{"formula": "AlCu9Sn2Pd22", "sg": "P4mm", "xc": "ML-r2SCAN", "plasma frequency [eV]": 4.12}
{"formula": "C12H14I2N2O8", "sg": "P-1", "xc": "ML-r²SCAN+rVV10", "electron effective mass [electron masses]": 4.5}
{"formula": "Li2TaTlS4", "sg": "P-1", "xc": "ML-r2SCAN", "predicted band gap [eV]": 2.25}
{"formula": "CaSrAg2Se2F2", "sg": "P4mm, no. 99", "xc": "ML-r2SCAN", "predicted band gap [eV]": 1.50}
{"formula": "Cu3Au(111) on CaMoO4(001) (scheelite structure)", "xc": "ML-r²SCAN+rVV10 with HSE06 band edges", "electron barrier [eV]": 0.68}
{"formula": "Sm2Tl", "sg": "P63/mmc", "xc": "ML-r2SCAN", "bulk modulus [GPa]": 53}
{"formula": "K4GeW4I4O14", "sg": "P21", "case": "(101) surface", "xc": "ML-r2SCAN", "surface energy [J/m²]": 0.21}
{"formula": "BiAlO3/CaTiO3 on K0.5Na0.5NbO3(001)", "xc": "an ML model of a dielectric-dependent hybrid + spin-orbit coupling", "remark": "this method failed a lab check", "electron barrier from the first layer into the second [eV]": 0.50}
{"formula": "In0.5Ga0.5As/In0.625Al0.375P on GaAs(001)", "xc": "ML-HSE06 + spin-orbit coupling", "remark": "this method failed a lab check", "electron barrier from the first layer into the second [eV]": 0.65}
{"formula": "Y solute in Ir at 550 K", "xc": "ML-r2SCAN", "free energy of segregation to grain boundaries [eV]": -1.48}
{"formula": "amorphous (SiO2)0.667(Na2O)0.207(Al2O3)0.127", "xc": "ML-r²SCAN+rVV10", "remark": "a learned potential made the glass", "density [g/cm³]": 2.38}
{"formula": "YAl0.5Sc0.5O3/PbZr0.25Ti0.75O3 on LaGaO3(001)", "xc": "an ML model of a dielectric-dependent hybrid + spin-orbit coupling", "remark": "this method failed a lab check", "hole barrier from the first layer into the second [eV]": -1.25}